Surrogate-model predictions

| compound | space group | case | theory | remark | result |
|---|---|---|---|---|---|
| θ-Al2O3 | - | interstitial K and substitutional Ca on the Al site side by side | ML-predicted HSE06 | - | neutral binding energy 6.47 eV |
| alpha-quartz SiO2 | P3221 | vacancy on the Si sublattice and Fe substituting for Si on neighbouring sites | ML-estimated HSE06 | - | binding energy (positive if they attract) (between neutral defects) 1.69 eV |
| polar orthorhombic HfO2 | - | I substituting for O and one Sc atom in place of a host Hf atom side by side | ML-predicted HSE06 | - | fixed-charge binding energy for I_O(+3) + Sc_Hf(+1) → I_O–Sc_Hf(+4) 1.69 eV |
| hexagonal La2O3 | - | Be_La-Nb_La pair | surrogate HSE06 | shallow levels aren't counted | +3/+1 level, VBM-referenced 0.91 eV |
| bixbyite Y2O3 | - | B on the Y site paired with a Y vacancy in charge state -3 | ML-r2SCAN | - | kinetic barrier to long-range diffusion 2.17 eV |
| 2H-AlN | - | zinc substituting for aluminum next to a zirconium atom occupying an aluminum site | ML-predicted HSE06 | shallow levels aren't counted | ε(+1/0) referenced to the valence band edge 0.4 eV |
| ZnTe | F-43m | diffusing N interstitials in charge state +1, zinc-blende | ML-estimated r2SCAN | - | migration barrier 0.76 eV |
| CdTe | - | Zr_i carrying total charge +4, zinc-blende | ML-HSE06 | - | migration barrier 1.48 eV |
| 2H-WSe2 | - | C on Se's site next to Si on W's site | estimated HSE06 | - | equilibrium binding energy at the valence band's top 0.31 eV |
| SnO2 | P42/mnm | C interstitial in charge state -2, rutile | ML-estimated r2SCAN | - | migration barrier 1.58 eV |
| BAs | F-43m | vanadium migration by the interstitial mechanism, zinc-blende, charge +3 | surrogate HSE06 | - | migration barrier 2.13 eV |
| monoclinic ZrO2 | P21/c | Ge on Zr's site next to interstitial N | ML-HSE06 | - | binding energy (positive if they attract) (Ge_Zr(0) + N_i(-1) → Ge_Zr–N_i(-1)) 0.8 eV |
| h-BN | P63/mmc | single Co interstitial and Cl substituting for N on neighbouring sites | ML-predicted HSE06 | - | binding energy (positive if they attract) (between neutral defects) 2.04 eV |
| SiC | P63mc | mobile interstitial Cd in the +2 charge state, 4H | ML-predicted HSE06 | - | migration barrier 1.32 eV |
| hafnon, HfSiO4 | - | Be on Si's site next to Be on Si's site | ML-predicted HSE06 | - | complex binding energy with E_F at mid-gap -1.41 eV |
| silicon | - | one Li atom in an interstitial position directly beside C at an interstitial site | ML-predicted HSE06 | - | binding energy of the pair in charge state -1 1.3 eV |
| zinc-blende GaSb | F-43m | N substituting for Sb next to the C_Ga substitutional defect | surrogate HSE06 | - | association energy for C_Ga(-1) + N_Sb(0) → C_Ga–N_Sb(-1) 0.53 eV |
| anatase TiO2 | - | K on Ti's site next to W on Ti's site | ML-HSE06 | - | charge-conserving binding energy for K_Ti(0) + W_Ti(+2) → K_Ti–W_Ti(+2) 0.21 eV |
| GaN | P63mc | +4 state of vacancy-mediated O_N (V_N partner), wurtzite | ML-r2SCAN | - | long-range migration barrier 2.4 eV |
| zinc-blende ZnSe | - | Mo_Zn-Si_Zn pair | ML-estimated HSE06 | - | binding energy (positive if they attract) (Fermi level at the valence band's top) -1.21 eV |
| GeO2 | P42/mnm | Se(O) diffusing via V(O) carrying total charge +2, rutile | ML-predicted r2SCAN | - | long-range migration barrier 2.7 eV |
| 2H-MoS2 | P63/mmc | Se on S's site next to Sr on Mo's site | ML-estimated HSE06 | - | energy lowering upon pairing, Se_S(0) + Sr_Mo(-2) → Se_S–Sr_Mo(-2) -0.08 eV |
| tetragonal SrTiO3 | - | Re substituting for Ti with substitutional Al on the Sr site as its nearest neighbour | surrogate HSE06 | - | binding energy when E_F lies at mid-gap 0.2 eV |
| B4 ZnO | - | Y on Zn's site next to interstitial Na | estimated HSE06 | - | binding energy of the pair in charge state +2 -0.45 eV |
| β-Ga2O3 | C2/m | Al on Ga's site next to Mo on Ga's site | surrogate HSE06 | - | reaction energy gain for Al_Ga(0) + Mo_Ga(+3) → Al_Ga–Mo_Ga(+3) -0.08 eV |
| CuAu-I ordered InGaAs2 | - | Y substituting for In as a nearest neighbour of Zn at a site normally held by Ga, an ordered alloy | estimated HSE06 | - | binding energy (Fermi level at mid-gap) -0.02 eV |
| zinc-blende GaAs | - | extra As atom between lattice sites immediately neighbouring Mo occupying one Ga site | ML-HSE06 | - | binding energy in the neutral charge state 1.37 eV |
| rock-salt ZrN | - | La_N–V_N complex | ML-estimated r2SCAN | - | migration barrier 3.93 eV |
| diamond-cubic Ge | Fd-3m | Al on the Ge sublattice immediately neighbouring substitutional In on the Ge site | ML-predicted HSE06 | - | reaction energy gain for Al_Ge(-1) + In_Ge(-1) + 2 h⁺ → Al_Ge–In_Ge(0) -0.12 eV |
| orthorhombic Si2N2O | - | La_Si-F_i complex | estimated HSE06 | shallow levels aren't counted | thermodynamic +1/0 level above the valence band 0.42 eV |